Ta48Sn10Ge5Se (C2), neutral Ge vacancy, Ge-rich by ML-DFT-r2SCAN -> defect formation enthalpy ΔHf 3.4 eV
Li4Ni3Ti5O16 (Cm), neutral O vacancy, O-rich by ML-r²SCAN+U -> defect formation enthalpy ΔHf 1.1 eV